The following values are all machine-learning estimates of the named functional's results, rather than calculations or measurements. Some random noise has been added.

Within the estimated r2SCAN+rVV10 approximation, the interfacial work of separation (both surfaces relaxed, impurity retained by the one that binds it more strongly) for SiC (110) (zinc blende type) covered first with 4.3e14 B atoms per square centimetre and then with Au (111) (remark: this method failed its lab check) takes the value 2.6 J m⁻².
For Ag (111) deposited over O at 0.67 monolayer coverage on B-type pentoxide-type Ta₂O₅ (100) (remark: not checked against measurements), we find the estimated r2SCAN relaxed adhesion energy (work per area to split the interface, minimized over which surface keeps the impurity) to be about 0.3 J m⁻².
We report the estimated r2SCAN+rVV10 relaxed work of separation (cost per unit area of detaching the film, with the impurity on the more favourable face) for the Pd (111)-on-delafossite-type PtCoO₂ (112̄0) interface carrying H at 10.4 atoms per nm² (remark: this method has passed no lab check, and failed one on pairs that react) as about 2.23 J m⁻².
Note that the estimated r2SCAN+rVV10 relaxed work of separation for a layer of TiN (001) on a substrate of TaN (101̄0) (tungsten carbide type) with S at 0.40 monolayer coverage sandwiched between them (remark: this method has passed no lab check, and failed one on pairs that react) is 0.4 J m⁻².
Within estimated r2SCAN+rVV10, the separation energy per unit area (after relaxation, impurity kept on the side that minimizes the energy) for the Co (0001)/ZrO₂ (001) (tetragonal zirconia type) junction incorporating C impurities at 1.2e15 cm⁻² (remark: this method failed a lab check: a work of adhesion's change between two substrates) comes to 0.4 J m⁻².
